Crystal  Symmetry  Functional  Direct absorption edge (α = 10 μm⁻¹) [eV]
SnCaPbCl6  P-31c  ML-r2SCAN+U+rVV10 shifted to the HSE06 gap  4.5
Sr2CaBiN  P4/mmm  ML-r2SCAN shifted to the HSE06 gap  1.8
C4H14O8P2Zn  C2/c  ML-r2SCAN+rVV10 shifted to the HSE06 gap  8.3
AgLaTe2  P-421m  ML-r2SCAN+rVV10 shifted to the HSE06 gap  2.5
half-Heusler PtYSb  -  ML-r2SCAN shifted to the HSE06 gap  1.7
CrMnNa2F7  P3121  ML-r2SCAN+U shifted to the HSE06 gap  6.6
NpPb2K3S6  C2/m  ML-r2SCAN+rVV10 shifted to the HSE06 gap  2.1
LiHCO3  P-1  ML-r2SCAN+rVV10 shifted to the HSE06 gap  8.4
C9H7S2N7O6  P-1  ML-r2SCAN+rVV10 shifted to the HSE06 gap  3.8
Bi2Tl3SbTe6  C2/m  ML-r2SCAN+rVV10 shifted to the HSE06 gap  1.3
IrCs2OCl5  Cmcm  ML-r2SCAN+rVV10 shifted to the HSE06 gap  3.4
AgZr2Nb3O12  R-3c  ML-r2SCAN shifted to the HSE06 gap  4.6